# Neural-network predictions for possibly hypothetical materials

When Ag$_{2}$B$_{3}$P$_{4}$Ru$_{3}$Zr$_{4}$ (space group No. 11) is calculated with ML-DFT (r2SCAN), the shear modulus is 86 GPa. We ran ML-r²SCAN+rVV10 on GaS$_{4}$Sb (space group No. 82) and found that its shear modulus is 14 GPa. When AuNbZn (space group No. 62) is calculated with ML-DFT (r2SCAN), the shear modulus is 57 GPa. We ran ML-r²SCAN+U on Co$_{4}$Ga$_{2}$O$_{10}$Y (space group No. 14) and found that its shear modulus is 94 GPa.